README: all listed values are machine-learned estimates of what the stated method would give and should not be cited as calculations or measurements. Some random noise has been added.

Property: relaxed work of adhesion; system: a film of Pt3Sn(111) on PbO(001) with 1.2e15 atoms/cm² of hydrogen at the interface (remark: this method failed a lab check: a work of adhesion's change between two substrates); surrogate r2SCAN+rVV10 value: 0.3 J m-2.
As for Al(111) deposited over carbon impurities at 1.2e15 cm⁻² on LaB6(111) (remark: not checked against measurements), the work of separation (relaxed, with the impurity staying on whichever surface gives the lower energy) with surrogate DFT-r2SCAN comes out at 0.8 J m-2.
The surrogate DFT-r2SCAN data give the interfacial work of separation for CoAl(110)/rutile-structured TiO2(101) with 6.0 magnesium atoms per square nanometre between film and substrate (remark: not checked against measurements) as 1.7 J m-2.
The predicted impurity-modified work of separation for the Tl(0001)/B-ended TaB2(0001) stack with a sheet density of 1.3e15 carbon atoms per cm² between the layers (remark: not checked against measurements), using surrogate DFT-r2SCAN, is 0.3 J m-2.
Density functional theory with surrogate DFT-r2SCAN puts the impurity-modified work of separation for the Cr(110)/LaOBr(001) interface after the addition of boron at a coverage of 3/4 ML (remark: not checked against measurements) at about 0.1 J m-2.
Question: For the interface between K(110) and LaB6(111) containing chromium at a dose of 6.7e14 cm^-2 (remark: not checked against measurements), what is the film-substrate work of separation (including relaxation, with the impurity remaining on the surface where it is more stable) in surrogate DFT-r2SCAN? Answer: 0.73 J m-2.
This section concerns Bi(0001) on NiSi2(110) with 13.0 atoms of fluorine per square nanometre where the two meet (remark: this method has passed no lab check, and failed one on pairs that react), whose relaxed work of adhesion in surrogate r2SCAN+rVV10 is 0.37 J m-2.
For a system consisting of a layer of Au(001) on a substrate of MoB2(10-14) with 0.56 ML of zirconium sandwiched between them (remark: this method has passed no lab check, and failed one on pairs that react), the surrogate r2SCAN+rVV10 relaxed interfacial work of separation is 3.9 J m-2.
For a system consisting of Ta(110) on Ti-ended Ti5Si3(0001) with 4.2 atoms of chromium per square nanometre between them (remark: this method has passed no lab check, and failed one on pairs that react), the surrogate r2SCAN+rVV10 relaxed separation work is 4.1 J m-2.
Surrogate r2SCAN+rVV10 puts the work of separation after relaxation for Pt(001) deposited over 1 ML of nitrogen on Re-ended ReB2(0001) (remark: this method has passed no lab check, and failed one on pairs that react) at about 2.37 J m-2.
When Ag(111) in contact with baddeleyite-structured ZrO2(-111) across an interface containing 1/4 ML of oxygen (remark: this method failed a lab check: a work of adhesion's change between two substrates) is treated with surrogate r2SCAN+rVV10, the work of adhesion (energy per area to part the interface into relaxed surfaces, leaving the impurity where the energy is lower) is 1.2 J m-2.
The relaxed separation energy per unit area for Ir(111) bonded to SrF2(110) with 5.3 carbon atoms per square nanometre in between (remark: not checked against measurements), according to surrogate DFT-r2SCAN, is about 0.3 J m-2.
The surrogate r2SCAN+rVV10 prediction for the relaxed interfacial work of separation of B-ended ZrB2(0001) covered first with boron at an areal density of 2.6 nm^-2 and then with Pb(111) (remark: this method has passed no lab check, and failed one on pairs that react) is 1.5 J m-2.
We consider Al(111) deposited over an amount of boron equivalent to 1/3 ML on AlF3(01-12) (remark: this method failed a lab check: a work of adhesion's change between two substrates), for which the surrogate r2SCAN+rVV10 film-substrate work of separation (including relaxation, with the impurity remaining on the surface where it is more stable) is 0.7 J m-2.
In this work, the separation energy per unit area (after relaxation, impurity kept on the side that minimizes the energy) for the Sn(100)/Pd2Si(11-21) junction incorporating hydrogen at 1.08 monolayer coverage (remark: this method has passed no lab check, and failed one on pairs that react) at the surrogate r2SCAN+rVV10 level is 0.8 J m-2.
The surrogate DFT-r2SCAN prediction for the work of adhesion (energy per area to part the interface into relaxed surfaces, leaving the impurity where the energy is lower) of a layer of Au(111) on a substrate of HfN(110) with chlorine at an areal density of 6.9 nm^-2 sandwiched between them (remark: not checked against measurements) is 0.12 J m-2.
